Machine-learning estimates, not calculations

Crystal & Symmetry & System & Theory & Remark & Result \\
\hline
ZrN & Fm-3m & Sb migration by the vacancy mechanism, rock-salt, on Zr's site, paired with a vacancy of Zr & ML-predicted r²SCAN & - & migration barrier 3.44 eV \\
diamond cubic Si & - & F-Li pair (F_i–Li_i) & surrogate HSE & - & E_bind for n-type limit, EF = Ec (positive means attraction) 0.89 eV \\
monoclinic HfO2 & P21/c & Na on Hf's site next to Ta on Hf's site & ML-predicted HSE & shallow levels aren't counted & transition level ε(2+/+) measured from the VBM 0.43 eV \\
Si2N2O & Cmc21 & interstitial Cl next to interstitial K & ML-HSE & - & E_bind for p-type limit, EF = Ev (positive means attraction) -0.35 eV \\
zincblende ZnS & F-43m, #216 & As_i diffusion, charge state -1 & ML-HSE & - & migration barrier 0.87 eV \\
anatase TiO2 & - & B-Hf pair (B_Ti–Hf_Ti) & estimated HSE & - & E_bind for B_Ti (q = +1) + Hf_Ti (q = 0) → (B_Ti–Hf_Ti) (q = +1) (positive means attraction) 0.26 eV \\
baddeleyite (ZrO2) & - & Ta-Cu pair (Ta_Zr–Cu_i) & surrogate HSE & - & E_bind for Ta_Zr (q = 0) + Cu_i (q = -1) → (Ta_Zr–Cu_i) (q = -1) (positive means attraction) 0.38 eV \\
rhombohedral LaAlO3 & R-3c, #167 & Sb_i diffusion, charge state +1 & ML-estimated r²SCAN & - & migration barrier 1.07 eV \\
tetragonal SnO & - & N-Zr pair (N_O–Zr_Sn) & estimated HSE & shallow levels aren't counted & transition level ε(0/−) measured from the VBM 0.25 eV \\
ZrSiO4 & I41/amd & Ge on Si's site next to Ge on Zr's site & estimated HSE & - & E_bind for Ge_Si (q = 0) + Ge_Zr (q = -2) → (Ge_Si–Ge_Zr) (q = -2) (positive means attraction) 0.22 eV \\
rhombohedral LiTaO3 & R3c, #161 & Nb_i diffusion, charge state +1 & estimated r²SCAN & - & migration barrier 1.91 eV \\
zinc-blende AlAs & F-43m & Cl on As's site next to Ta on Al's site & ML-estimated HSE & - & E_bind for EF = Ev + Eg/2 (positive means attraction) 0.39 eV \\
zinc-blende SiGe & F-43m & Br on Si's site next to N on Ge's site, an ordered alloy & ML-predicted HSE & - & E_bind for Br_Si (q = +1) + N_Ge (q = +1) → (Br_Si–N_Ge) (q = +2) (positive means attraction) 1.97 eV \\
diamond-cubic Ge & - & As-Te pair (As_Ge–Te_Ge) & ML-estimated HSE & - & E_bind for neutral pair from neutral constituents (positive means attraction) 0.29 eV \\
zincblende ZnTe & F-43m, #216 & Cd_i diffusion, charge state 0 & ML-HSE & - & migration barrier 0.62 eV \\
hexagonal La2O3 & - & As-Cl pair (As_La–Cl_O) & ML-estimated HSE & shallow levels aren't counted & transition level ε(5+/3+) measured from the VBM 0.32 eV \\